At the ML-HSE level, an As substitutional on Se in K₃NbSe₄ (space group Pnma, No. 62) (remark: further charges may be stable) shows a transition level ε(+/0) measured from the VBM of 0.63 eV.

According to ML-HSE, the Ga vacancy in La₃GaO₆ (space group Ia3̄, No. 206) (remark: further charges may be stable) has a transition level ε(+/0) measured from the VBM of 1.01 eV.

At the ML-DD-RSH-CAM level, an Al substitutional on Mg in BaMg₅Bi₄ (space group P3̄m1, No. 164) (remark: further charges may be stable) shows a transition level ε(+/0) measured from the VBM of 0.55 eV.

At the ML-HSE level, S on Pd's site in HgPdS2 (space group Pmc21) (remark: further charges may be stable) shows a transition level ε(+/0) measured from the VBM of 0.63 eV.

According to ML-HSE, a Mg interstitial in BaMgGe (space group Pnma, No. 62) (remark: further charges may be stable) has a transition level ε(+/0) measured from the VBM of 0.24 eV.

According to ML-DD-RSH-CAM, Tl vacancy in TlCuSe4 (space group P212121) (remark: further charges may be stable) has a transition level ε(+/0) measured from the VBM of 0.12 eV.

At the ML-HSE level, Ta on Mo's site in W11MoO36 (space group P1) (remark: further charges may be stable) shows a transition level ε(+/0) measured from the VBM of 0.68 eV.

According to ML-r²SCAN with HSE06 band edges, a Sb substitutional on Sn in ZnIn₂SnP₄ (space group I4̄2m, No. 121) (remark: further charges may be stable) has a transition level ε(+/0) measured from the VBM of 1.25 eV.

According to ML-HSE, a H substitutional on Te in Ba₂YGaTe₅ (space group Cmc2₁, No. 36) (remark: further charges may be stable) has a transition level ε(+/0) measured from the VBM of 0.97 eV.

According to ML-r²SCAN with HSE06 band edges, a La substitutional on Ba in monoclinic barium orthotitanate (remark: further charges may be stable) has a transition level ε(+/0) measured from the VBM of 4.74 eV.

According to ML-r²SCAN with HSE06 band edges, an O interstitial in ThPo₇O₁₆ (space group Fm3̄m, No. 225) (remark: further charges may be stable) has a transition level ε(+/0) measured from the VBM of 0.70 eV.

According to ML-r²SCAN+rVV10 with HSE06 band edges, a Ca substitutional on Cd in HgCdTeSe (space group R3m, No. 160) (remark: further charges may be stable) has a transition level ε(+/0) measured from the VBM of 0.01 eV.

At the ML-r²SCAN+rVV10 with HSE06 band edges level, a Re substitutional on Mo in molybdenum sulfide selenide (space group P3̄m1, No. 164) (remark: further charges may be stable) shows a transition level ε(+/0) measured from the VBM of 0.95 eV.

According to ML-HSE, a Li substitutional on Mg in MgNiO₃ (space group R3̄, No. 148) (remark: further charges may be stable) has a transition level ε(+/0) measured from the VBM of 0.47 eV.

According to ML-r²SCAN with HSE06 band edges, a B substitutional on Hg in HgY₂Se₄ (space group Fd3̄m, No. 227) (remark: further charges may be stable) has a transition level ε(+/0) measured from the VBM of 0.91 eV.

At the ML-DD-RSH-CAM level, a Co substitutional on Cu in Cu₂Al₂Te₃S (space group C2, No. 5) (remark: further charges may be stable) shows a transition level ε(+/0) measured from the VBM of 1.42 eV.

According to ML-HSE, a Br substitutional on S in ordered SiSe₀.₅S₁.₅ (space group Cm, No. 8) (remark: further charges may be stable) has a transition level ε(+/0) measured from the VBM of 1.87 eV.

At the ML-HSE level, a Se antisite on the Na site in Na₂Sn₂Se₃ (space group I2₁3, No. 199) (remark: further charges may be stable) shows a transition level ε(+/0) measured from the VBM of 0.31 eV.

According to ML-r²SCAN with HSE06 band edges, the In vacancy in SrAc₃In₄GaO₁₃ (space group P1̄, No. 2) (remark: further charges may be stable) has a transition level ε(+/0) measured from the VBM of 0.98 eV.

According to ML-HSE, a Sn substitutional on O in BaSrZn₂O₂Se₂ (space group P3m1, No. 156) (remark: further charges may be stable) has a transition level ε(+/0) measured from the VBM of 1.69 eV.

At the ML-r²SCAN with HSE06 band edges level, a Na interstitial in B1 sodium hydride (remark: further charges may be stable) shows a transition level ε(+/0) measured from the VBM of 4.59 eV.

At the ML-r²SCAN with HSE06 band edges level, a S antisite on the P site in IrPS (space group P2₁/c, No. 14) (remark: further charges may be stable) shows a transition level ε(+/0) measured from the VBM of 1.90 eV.

At the ML-r²SCAN with HSE06 band edges level, Ge vacancy in Ti3GeO8 (space group Immm) (remark: further charges may be stable) shows a transition level ε(+/0) measured from the VBM of 0.78 eV.

According to ML-DD-RSH-CAM, an O substitutional on As in Sr₂PaScAs₄ (space group P2/m, No. 10) (remark: further charges may be stable) has a transition level ε(+/0) measured from the VBM of 0.60 eV.

According to ML-r²SCAN with HSE06 band edges, a Cl substitutional on O in ordered Mg₀.₁₂₅Zn₀.₈₇₅O (space group P3m1, No. 156) (remark: further charges may be stable) has a transition level ε(+/0) measured from the VBM of 2.77 eV.

At the ML-r²SCAN with HSE06 band edges level, a La substitutional on Ca in CaZnO₂ (space group Pna2₁, No. 33) (remark: further charges may be stable) shows a transition level ε(+/0) measured from the VBM of 3.78 eV.

At the ML-HSE level, Gd on Ag's site in Ag2In2TeSe3 (space group C2) (remark: further charges may be stable; 4f levels left out) shows a transition level ε(+/0) measured from the VBM of 0.95 eV.

According to ML-HSE, an O substitutional on N in lithium nitridoborate (space group P2₁/c, No. 14) (remark: further charges may be stable) has a transition level ε(+/0) measured from the VBM of 3.43 eV.

According to ML-r²SCAN with HSE06 band edges, an Ir substitutional on In in calcium indium sulfide (space group Cccm, No. 66) (remark: further charges may be stable) has a transition level ε(+/0) measured from the VBM of 1.15 eV.

According to ML-HSE, a Ca interstitial in Li₂CaPN₃ (space group C2/c, No. 15) (remark: further charges may be stable) has a transition level ε(+/0) measured from the VBM of 3.64 eV.

At the ML-DD-RSH-CAM level, Sn on Ga's site in Ga3AlO6 (space group R-3) (remark: further charges may be stable) shows a transition level ε(+/0) measured from the VBM of 6.52 eV.

At the ML-r²SCAN with HSE06 band edges level, Zr on Y's site in YScO3 (space group Pnma) (remark: further charges may be stable) shows a transition level ε(+/0) measured from the VBM of 5.06 eV.